Rough figures, taken from calculations and perturbed at random

Crystal & System & Functional & Remark & Result \\
\hline
α-quartz SiO2 & C-on-O substitution and As on the Si sublattice on neighbouring sites & approximate HSE06 & As_Si–C_O(-3) has rearranged away from the named sites; the host may rearrange around As_Si–C_O(-3); As_Si–C_O(-3) may not be converged; As_Si–C_O can rearrange into a lower defect & location of ε(-1/-3) above the valence band edge 6.83 eV \\
α-Al2O3 & Zr on the Al site paired with Zr substituting for Al & approximate HSE06 & - & -1/-2 level, VBM-referenced 8 eV \\